These calculated values have been blurred a little, so none is exact

crystal; space group; system; theory; remark; result
beta-Si3N4; -; germanium substituting for silicon adjacent to oxygen substituting for nitrogen; approximate HSE06; "the host may rearrange around Ge_Si–O_N(-3); some electrons of Ge_Si–O_N(-3) may be the host's own; the host may rearrange around O_N(-1)"; binding energy (Ge(Si)^{-2} + O(N)^{-1} → (Ge(Si)-O(N))^{-3}, > 0 is attractive) 0.05 eV
monoclinic ZrO2; P21/c; nitrogen substituting for oxygen adjacent to titanium substituting for zirconium; approximate HSE06; -; binding energy (neutral defects, > 0 is attractive) 0.34 eV
baddeleyite-type HfO2; -; strontium substituting for hafnium adjacent to fluorine in an interstitial position; approximate HSE06; "Sr_Hf–F_i(0) can rearrange into a lower defect; the host may rearrange around Sr_Hf–F_i(0); Sr_Hf–F_i can rearrange into a lower defect; the host may rearrange around Sr_Hf(0); the host may rearrange around F_i(0); F_i can rearrange into a lower defect"; binding energy (Sr(Hf)^{0} + F(i)^{0} → (Sr(Hf)-F(i))^{0}, > 0 is attractive) 1.71 eV
monoclinic ZrHfO4; Pc; carbon substituting for oxygen adjacent to yttrium substituting for hafnium, an ordered alloy; approximate HSE06; "the host may rearrange around C_O–Y_Hf(+5); C_O–Y_Hf(+5) may not be converged; the host may rearrange around C_O(+6); C_O(+6) may not be converged; the host may rearrange around Y_Hf(+1)"; binding energy (Fermi level at the host's own trapped hole's level, > 0 is attractive) 0.34 eV